Estimates, from a fitted model

Columns: ML-estimated volume per atom [Å³]; ML-estimated formation enthalpy [eV atom⁻¹]; ML-estimated melting point T_m [kelvins]; ML-estimated Debye temperature [K]
Te2SeO3F6 is 15.54, -1.67, 501, 196
Y2Si3MoS12 is 22.3, -1.17, 1292, 299
NaSiH6C2OF3 (P2_1/c, #14) is 10.52, -1.32, 383, 309
C7H5BrClO is 12.52, -0.10, 479, 214
Ca2GeAl2O7 is 13.29, -3.14, 1809, 476
LuWNCl2O7 is 16.80, -1.69, 795, 220
TaH5C4N2OF is 10.97, -0.57, 596, 271
Sm2NiTb13H10C4O29 (C2/c, #15) is 11.91, -2.77, 1603, 391
K2V4Fe3H4O16 (P21/c) is 12.00, -1.99, 1127, 413
Na2SnI2O2 is 26.1, -1.53, 835, 168
CaVGe2O7 is 12.31, -2.41, 1602, 468
LaBe3P3 is 15.98, -0.82, 1815, 511
Sr0.7Ca0.3YBO4 is 12.97, -3.42, 1936, 472
B2Ba4SeO10 is 15.57, -2.73, 1615, 304
Na2VCl6 is 24.4, -1.69, 690, 200
HP3CoO9 (P21/c) is 11.54, -2.14, 926, 470